| formula | theory | remark | φ_Bn [eV] |
|---|---|---|---|
| rhombohedral Bi(0001)/cubic ZnO(100) Schottky contact | ML-r2SCAN+rVV10 with HSE06 band edges | this method failed a lab check | 0.7 |
| cubic HfRu(110)/zircon-type GdVO₄(110) Schottky contact | ML-r2SCAN+rVV10 with HSE06 band edges | this method failed a lab check; 4f levels left out | 0.5 |
| rhombohedral Sb(0001)/cubic LiI(100) Schottky contact | ML-r2SCAN+rVV10 with HSE06 band edges | this method failed a lab check | 3.0 |
| CrB-type NiB(010)/trigonal MgCl₂(0001) Schottky contact | ML-r2SCAN+rVV10 with HSE06 band edges | this method failed a lab check | 2.6 |